{"formula": "rhombohedral Y3ZrO6", "sg": "R-3", "xc": "ML-DFT-r2SCAN", "hydrostatic bulk modulus [GPa]": 151}
{"formula": "tetragonal Mg2Pd2Sn", "sg": "P4/mbm", "xc": "ML-DFT-r2SCAN", "hydrostatic bulk modulus [GPa]": 89}
{"formula": "hexagonal KY20Al6Pd", "sg": "P6_3/mmc", "xc": "ML-DFT-r2SCAN", "hydrostatic bulk modulus [GPa]": 45}
{"formula": "orthorhombic LaGa", "sg": "Pmmn", "xc": "ML-DFT-r2SCAN", "hydrostatic bulk modulus [GPa]": 52}
{"formula": "V6PdAl", "sg": "Pm-3", "xc": "ML-DFT-r2SCAN", "hydrostatic bulk modulus [GPa]": 165}
{"formula": "trigonal Cu2SF", "sg": "P321", "xc": "ML-DFT-r2SCAN", "hydrostatic bulk modulus [GPa]": 67}
{"formula": "hexagonal Cs2CdPbSeS3", "sg": "P6_3/mmc", "xc": "ML-DFT-r2SCAN", "hydrostatic bulk modulus [GPa]": 29}
{"formula": "K4BiP2O7F3", "sg": "P21", "xc": "ML-r2SCAN+U", "hydrostatic bulk modulus [GPa]": 35}
{"formula": "hexagonal Cu4Sn3Sb", "sg": "P6_3/mmc", "xc": "ML-r2SCAN+rVV10", "hydrostatic bulk modulus [GPa]": 95}
{"formula": "tetragonal Zr2Ru5B2P", "sg": "P4/mbm", "xc": "ML-DFT-r2SCAN", "hydrostatic bulk modulus [GPa]": 263}
{"formula": "GaSn2Sb", "sg": "F-43m", "xc": "ML-r2SCAN+rVV10", "hydrostatic bulk modulus [GPa]": 48}
{"formula": "hexagonal ZrNi2Al3", "sg": "P6/mmm", "xc": "ML-DFT-r2SCAN", "hydrostatic bulk modulus [GPa]": 148}